Approximate values from a learned model.

ML-r2SCAN+rVV10 with HSE06 band edges run on F-43m GaP(111)B on top of Fm-3m CdF₂(111) finished: band offset VBM(film) − VBM(substrate) = 4.51 eV
ML-r2SCAN meta-GGA run on La₃Ta in contact with HfO₂ (remark: a learned potential made the glass; this method failed a lab check) finished: EWF = 3.29 eV
ML-r2SCAN meta-GGA run on glassy In₃₀.₅Zn₁₀Zr₁.₃O₅₈.₂ (remark: a learned potential made the glass) finished: εs = 15.9
ML-r2SCAN meta-GGA run on Pb2F5 (space group C2/m), (100) surface finished: E_surf = 0.27 J/m²
ML-r2SCAN+D3 run on amorphous As53Si10Se23Te14 (remark: a learned potential made the glass) finished: predicted E_gap (excl. tail states) = 1.41 eV
ML-r2SCAN+rVV10 with HSE06 band edges run on lithiophosphate-structured Li₃PO₄(110) with a Fe(110) overlayer finished: Schottky barrier Φn = 4.20 eV
ML-r2SCAN meta-GGA run on AlIn₅Pd₆ (space group Immm) finished: ωp = 7.14 eV
ML-r2SCAN meta-GGA run on BS₄Y₅ (space group I4/m), neutral B monovacancy, B-rich limit finished: defect formation enthalpy ΔHf = 1.42 eV
ML-r2SCAN meta-GGA run on Sn₃Al in contact with Al₂O₃ (remark: a learned potential made the glass) finished: unrelaxed work of separation = 0.78 J/m²
ML-r2SCAN meta-GGA run on As₇GeSi₁₀ (space group P1) finished: bulk elastic modulus = 38.9 GPa
ML-DFT (PBEsol) run on Sc2HfNi4Ge4 (space group Immm) finished: bulk elastic modulus = 154 GPa
an ML model of the study of adsorption in HSE06 (starting from r2SCAN's structures) run on Mo₂O₇Zr (011) (space group P2₁/c) finished: HSE06 ΔE_ads(H) = -0.52 eV
ML-r2SCAN with HSE06 band edges run on Ti5Ge3 on Ge(111) (remark: this method failed a lab check) finished: Schottky barrier Φn = 0.56 eV
ML-r2SCAN meta-GGA run on Ni₃Ta₅ (space group I4/mcm) finished: predicted bandgap = 0.00 eV
ML-r2SCAN meta-GGA run on Sc3K2Se4 (space group C2/m), (001) surface finished: WF = 2.45 eV
ML-r2SCAN meta-GGA run on BaGd₂O₄ (001) (space group Pbcn) finished: IP = 4.70 eV